At room temperature, MgSMoO₆ has an ML-estimated static permittivity of 8.

At room temperature, CaTm₂O₄ has an ML-estimated static permittivity of 15.

At room temperature, Na₄GaSbO₆ has an ML-estimated static permittivity of 13.

At room temperature, As2FeGaHO9Rb (P21/c) has an ML-estimated static permittivity of 11.

At room temperature, CdTl₂F₈ (Pbca) has an ML-estimated static permittivity of 10.